Machine-learning estimates, not calculations

P migration by the interstitial mechanism in SiC in F-43m (3C, charge +2) was studied in ML-predicted HSE, where its migration barrier equals 2.21 eV.
Within ML-estimated HSE, Si_Ge–Ti_Ge in diamond-cubic germanium in No. 227 is found to have a complex binding energy (positive if bound) for Si_Ge[0] + Ti_Ge[0] ⇌ (Si_Ge–Ti_Ge)[0] of -0.01 eV.
Within estimated HSE, In_Hf–Y_Hf in baddeleyite-type hafnium oxide is found to have a complex binding energy (positive if bound) for neutral defects of 1.06 eV.
Within ML-predicted HSE, B_Ga–O_i in wurtzite gallium nitride in No. 186 is found to have a complex binding energy (positive if bound) for B_Ga[0] + O_i[−2] ⇌ (B_Ga–O_i)[−2] of 0.35 eV.
B on W's site next to Se on S's site in 2H-WS2 in P63/mmc was studied in surrogate HSE (remark: shallow levels aren't counted), where its charge-state transition level (−1/−2) referenced to the VBM equals 0.69 eV.
I migration by the vacancy mechanism in La2O3 in P-3m1 (hexagonal, on O's site, paired with a vacancy of O, charge -1) was studied in ML-estimated HSE, where its migration barrier equals 3.19 eV.
Mo_Zr–Sn_Zr in monoclinic zirconia in No. 14 was studied in surrogate HSE (remark: shallow levels aren't counted), where its charge-state transition level (−2/−3) referenced to the VBM equals 4.86 eV.
Within ML-r²SCAN, interstitial Sn diffusion in rock-salt magnesium oxide (charge state 0) is found to have a migration barrier of 0.65 eV.
Within estimated HSE, Sn_C–F_i in cubic diamond (carbon) (remark: shallow levels aren't counted) is found to have a charge-state transition level (0/−1) referenced to the VBM of 1 eV.
La_Zn–Mn_Zn in wurtzite zinc oxide was studied in ML-HSE, where its complex binding energy (positive if bound) for neutral defects equals 0.18 eV.
Mn on Zr's site next to N on O's site in HfZrO4 in Pc (an ordered alloy) was studied in estimated HSE, where its complex binding energy (positive if bound) for Mn_Zr[−2] + N_O[−1] ⇌ (Mn_Zr–N_O)[−3] equals -0.37 eV.
In on Ga's site next to Ta on Ga's site in zinc-blende GaAs in F-43m was studied in ML-HSE, where its complex binding energy (positive if bound) for Fermi energy at mid-gap equals 0.05 eV.